Ir (111) on top of antifluorite-type Li2O (110) | ML-r²SCAN+rVV10 with HSE06 band edges | Φ_Bn: 4.1 eV
amorphous Sb25Ge22S45Te8 | ML-r2SCAN (remark: a learned potential made the glass) | static relative permittivity: 19